These calculated values have been blurred a little, so none is exact.

The approximate HSE06 hybrid DFT functional places the charge-state transition level (0/+) referenced to the VBM for the phosphorus-vacancy pair (P_{Si}–v_{Ge}) in zinc blende Si0.5Ge0.5 (atomically ordered alloy) (remark: P_Si–v_Ge(+1) can rearrange into a lower defect; P_Si–v_Ge(0) can rearrange into a lower defect; at or just beyond a band edge in HSE06) at about -0.2 eV.
For reference, the approximate r2SCAN meta-GGA charge-state transition level (+/2+) referenced to the VBM for the carbon-vacancy pair (C_{Si}–v_{Si}) in zinc blende Si0.5Ge0.5 (atomically ordered alloy) (remark: C_Si–v_Si(+2) can rearrange into a lower defect; C_Si–v_Si can rearrange into a lower defect; at or just beyond a band edge in HSE06) is -0.08 eV.
Entry for the tin-zirconium pair (Sn_{Ga}–Zr_{Ga}) in β-gallium(III) oxide (remark: at or just beyond a band edge in HSE06): approximate PBE0 charge-state transition level (0/2+) referenced to the VBM = about 5.1 eV.
For selenium-site chlorine (Cl_{Se}) in 2H-tungsten diselenide, approximate HSE06 hybrid DFT gives the charge-state transition level (0/+) referenced to the VBM as about 0.8 eV.
The approximate r2SCAN meta-GGA number for the charge-state transition level (3-/-) referenced to the VBM of Mg on Hf's site next to N on O's site in HfZrO4 (Pc, an ordered alloy) is 1.59 eV.
At the approximate PBE0 level, the charge-state transition level (0/+) referenced to the VBM for C on Si's site next to Ti on Si's site in beta-Si3N4 (P63/m) is about 1.3 eV.
